{"compound": "triclinic Np4Sc2U3Au6Se18", "space_group": "P1", "method": "ML-r²SCAN+rVV10", "ρ [g/cm³]": 8.71}
{"compound": "Ge5Bi2Te9", "space_group": "Pmm2", "method": "ML-r²SCAN+rVV10", "first-moment Debye temperature [K]": 182}